ML estimates for possibly hypothetical materials:

With ML-r²SCAN and r²SCAN+rVV10, we obtain for K4Sn2OBr10 in I4/mmm an ε_s of 7.3.
With ML-r²SCAN+U and HSE06, we obtain for Cr2CuO4 in I41/amd an ε_s of 15.0.